# Predictions of a model fitted to DFT for possibly hypothetical materials (not first-principles results)

OsZnNpLiF12 (Fm-3m)
functional: ML-r2SCAN
estimated Eg: 0.62 eV

AgYS2 (Imma)
functional: ML-TASK
estimated Eg: 2.23 eV

Ta4ZrGeO14 (P-1)
functional: ML-r²SCAN+rVV10
estimated Eg: 3.42 eV

HXeNbCa (R3m)
functional: ML-r²SCAN+rVV10
estimated Eg: 0.15 eV